compound, space group, case, theory, result
C12H15Cl2NO4, #2, absolute temperature 300 K, ML-r²SCAN, median MFP of heat-carrying phonons 10 nm
CrN4Al, #65, -, ML-r²SCAN, interband ε2 at 1.5 eV 10